Machine-learning estimates, not calculations

Q: What does ML-estimated HSE06 give for a titanium–fluorine defect pair (Ti$_{Si}$–F$_{Si}$) in 4H-silicon carbide?
A: The E$_{b}$ for neutral defects (isolated defects minus complex) is 0.9 eV.

Task: estimate the ML-HSE06 result for Ta on Zr's site next to a vacancy of O in HfZrO4 (space group Pc) (an ordered alloy).
Answer: E$_{b}$ for (Ta$_{Zr}$-V$_{O}$)$^{+1}$ from Ta$_{Zr}^{+1}$ + V$_{O}^{0}$ (isolated defects minus complex) 0.4 eV

Task: estimate the ML-estimated HSE06 result for W on Ga's site next to interstitial Ga in beta-Ga2O3 (space group C2/m).
Answer: E$_{b}$ for neutral defects (isolated defects minus complex) 1.05 eV

Q: What does ML-HSE06 give for a sodium–copper defect pair (Na$_{i}$–Cu$_{i}$) in α-quartz silica?
A: The E$_{b}$ for (Cu$_{i}$-Na$_{i}$)$^{0}$ from Cu$_{i}^{-1}$ + Na$_{i}^{+1}$ (isolated defects minus complex) is 1.8 eV.

Q: What does ML-predicted HSE06 give for a nitrogen–silver defect pair (N$_{O}$–Ag$_{Zr}$) in monoclinic zirconium dioxide (space group P2$_{1}$/c)?
A: The E$_{b}$ for (Ag$_{Zr}$-N$_{O}$)$^{-4}$ from Ag$_{Zr}^{-3}$ + N$_{O}^{-1}$ (isolated defects minus complex) is -0.62 eV.

Q: What does ML-HSE06 give for a nickel–manganese defect pair (Ni$_{i}$–Mn$_{Al}$) in alpha-aluminum oxide (space group R$\bar{3}$c)?
A: The E$_{b}$ for (Mn$_{Al}$-Ni$_{i}$)$^{+4}$ from Mn$_{Al}^{+1}$ + Ni$_{i}^{+3}$ (isolated defects minus complex) is -1.03 eV.

Q: What does ML-HSE06 give for an iron–copper defect pair (Fe$_{i}$–Cu$_{i}$) in silicon?
A: The E$_{b}$ for (Cu$_{i}$-Fe$_{i}$)$^{+2}$ from Cu$_{i}^{+1}$ + Fe$_{i}^{+1}$ (isolated defects minus complex) is -0.13 eV.

Task: estimate the estimated HSE06 result for C on O's site next to P on O's site in wurtzite ZnO (space group P63mc).
Answer: E$_{b}$ for (C$_{O}$-P$_{O}$)$^{+2}$ from C$_{O}^{+1}$ + P$_{O}^{+1}$ (isolated defects minus complex) 2.31 eV

Q: What does ML-predicted HSE06 give for S on Si's site next to interstitial Li in zinc-blende SiGe (space group F-43m) (an ordered alloy)?
A: The E$_{b}$ for neutral defects (isolated defects minus complex) is 0.58 eV.

Q: What does estimated HSE06 give for interstitial Be next to interstitial F in monoclinic HfO2 (space group P21/c)?
A: The E$_{b}$ for E$_{F}$ at midgap (isolated defects minus complex) is 0.99 eV.

Task: estimate the ML-HSE06 result for a cobalt–germanium defect pair (Co$_{i}$–Ge$_{C}$) in carbon (space group Fd$\bar{3}$m).
Answer: E$_{b}$ for neutral defects (isolated defects minus complex) 0.07 eV

Task: estimate the ML-HSE06 result for a lanthanum–cadmium defect pair (La$_{Ce}$–Cd$_{Ce}$) in ceria (cerium dioxide) (space group Fm$\bar{3}$m).
Answer: E$_{b}$ for (Cd$_{Ce}$-La$_{Ce}$)$^{+1}$ from Cd$_{Ce}^{+1}$ + La$_{Ce}^{0}$ (isolated defects minus complex) 0.88 eV

Task: estimate the ML-HSE06 result for P on Ga's site next to interstitial N in wurtzite GaN (space group P63mc).
Answer: E$_{b}$ for E$_{F}$ at midgap (isolated defects minus complex) 1.14 eV

Q: What does ML-predicted HSE06 give for As on Al's site next to Sb on Al's site in wurtzite AlN (space group P63mc)?
A: The E$_{b}$ for neutral defects (isolated defects minus complex) is 0.84 eV.

Task: estimate the estimated HSE06 result for La on Si's site next to Si on N's site in β-Si3N4 (space group P63/m).
Answer: E$_{b}$ for neutral defects (isolated defects minus complex) 3.64 eV

Q: What does estimated HSE06 give for Br on O's site next to Mo on In's site in bixbyite In2O3 (space group Ia-3)?
A: The E$_{b}$ for (Br$_{O}$-Mo$_{In}$)$^{+4}$ from Br$_{O}^{+1}$ + Mo$_{In}^{+3}$ (isolated defects minus complex) is -1.21 eV.